A fitted model's guesses for materials that may not exist (not simulated directly)

| compound | symmetry | theory | hole mass [m₀] |
|---|---|---|---|
| MgAl$_2$Te$_4$ | I$\bar{4}$ | ML-r2SCAN+rVV10 | 1.05 |